A fitted model's guesses for materials that may not exist (not simulated directly):

Compound	Theory	n-type SBH [eV]
Pd (111)/HfO2 (−111) (baddeleyite type) interface	ML-r2SCAN+rVV10 with HSE06 band edges	2.62
Pb (001)/wolframite-type ZnWO4 (010) interface	ML-r2SCAN+rVV10 with HSE06 band edges	0.48
Cu(111) on SiO2(101) (α-cristobalite structure)	ML-r2SCAN+rVV10 with HSE06 band edges	3.90
Pb (001)/fluorite-type ThO2 (110) interface	ML-r2SCAN+rVV10 with HSE06 band edges	3.17
Mg (0001)/zircon-type ZrSiO4 (100) interface	ML-r2SCAN+rVV10 with HSE06 band edges	1.24
Mo (110)/matlockite-type BiOCl (001) interface	ML-r2SCAN+rVV10 with HSE06 band edges	-0.10
Rh (111)/M′-fergusonite-type YTaO4 (010) interface	ML-r2SCAN+rVV10 with HSE06 band edges	1.51
Os (0001)/C (111) (diamond type) interface	ML-r2SCAN+rVV10 with HSE06 band edges	4.09